Compound & Theory & Remark & Result \\
\hline
amorphous Se47Y34La19 oxynitride with 34% N & ML-HSE06 & a learned potential made the glass & estimated gap with tail states 3.51 eV \\
amorphous Sb27Si10Se63 & ML-HSE06 & a learned potential made the glass & estimated bandgap without tail states 2.16 eV \\
amorphous Si30Ga3S67 & ML-HSE06 & a learned potential made the glass & estimated bandgap without tail states 3.68 eV \\
glassy Ge$_{34}$Sb$_{17}$Te$_{38}$Se$_{11}$ & ML-r2SCAN+D3 & a learned potential made the glass & estimated bandgap without tail states 1.01 eV \\
amorphous Se72Y28 oxynitride with 40% N & ML-r²SCAN & a learned potential made the glass & estimated gap with tail states 2.37 eV \\
amorphous As31Ge15Se54 & ML-HSE06 & a learned potential made the glass & estimated bandgap without tail states 2.16 eV \\
glassy Si$_{25}$As$_{10}$Se$_{58}$S$_7$ & ML-r2SCAN+D3 & a learned potential made the glass & estimated bandgap without tail states 2.24 eV \\
glassy 69.3SiO$_2$–15.7Sc$_2$O$_3$–15Y$_2$O$_3$ (mol%) & ML-HSE06 & a learned potential made the glass & estimated gap with tail states 5.70 eV \\
glassy 51MgO–44SiO$_2$–5HfO$_2$ (mol%) & ML-r²SCAN & a learned potential made the glass & estimated gap with tail states 4.30 eV \\
glassy As$_{17}$Ga$_{13}$Ge$_5$Te$_{45}$S$_{20}$ & ML-HSE06 & a learned potential made the glass & estimated bandgap without tail states 1.53 eV \\
amorphous As65Al35 oxynitride with 24% N & ML-HSE06 & a learned potential made the glass & estimated gap with tail states 3.67 eV \\
amorphous Mg53Ti39Si8 oxide & ML-HSE06 & a learned potential made the glass & estimated gap with tail states 4.37 eV \\
glassy As$_{25}$Ge$_{21}$Ga$_9$S$_{38}$Te$_7$ & ML-HSE06 & a learned potential made the glass & estimated bandgap without tail states 1.99 eV \\
glassy Si$_{0.97}$Al$_{0.03}$O$_{1.812}$N$_{0.116}$ & ML-r²SCAN & a learned potential made the glass & estimated gap with tail states 4.51 eV \\
glassy Ge$_{25}$Se$_{57}$Te$_{18}$ & ML-r2SCAN+D3 & a learned potential made the glass & estimated bandgap without tail states 1.49 eV \\
amorphous Al47Mg39Si14 oxide & ML-r²SCAN & a learned potential made the glass & estimated gap with tail states 3.91 eV \\